ML estimates for known or invented materials (not simulated directly):

## Fe5Nb4O15 in P-3m1
ML-hybrid DFT (HSE06) results
electronic part of the relative permittivity (ε_el): 5.14

## Ba2CaSnO4 in P21/c
ML-DFT (r2SCAN) results
electronic part of the relative permittivity (ε_el): 4.43

## CsYGeS3 in P2_1/m, monoclinic
ML-hybrid DFT (HSE06) results
electronic part of the relative permittivity (ε_el): 5.25

## ZnCo3ZrN5 in P6_3mc, hexagonal
ML-DFT (r2SCAN) results
electronic part of the relative permittivity at the r²SCAN level: 14.1

## MnInGaSe2S2 in I-4, tetragonal
ML-r2SCAN and HSE06 results
electronic part of the relative permittivity (ε_el): 5.65

## Ca3MoO6 in R-3, rhombohedral
ML-DFT (r2SCAN) results
electronic part of the relative permittivity (ε_el): 3.96

## CaCd2Se3 in Cc, monoclinic
ML-DFT (r2SCAN) results
electronic part of the relative permittivity at the r²SCAN level: 5.14

## CsGaH2 in Cmcm, orthorhombic
ML-DFT (r2SCAN) results
electronic part of the relative permittivity (ε_el): 5.22

## La2FeGaO6 in R-3, rhombohedral
ML-r2SCAN+U and HSE06 results
electronic part of the relative permittivity (ε_el): 4.79

## Sn4WSiO9 in I-4, tetragonal
ML-DFT (r2SCAN) results
electronic part of the relative permittivity (ε_el): 4.71

## PrHf2ZrPb2Cl19 in P-1, triclinic
ML-hybrid DFT (HSE06) results
electronic part of the relative permittivity (ε_el): 3.41

## MnSi2 in P6_222, hexagonal
ML-hybrid DFT (HSE06) results
electronic part of the relative permittivity (ε_el): 23.0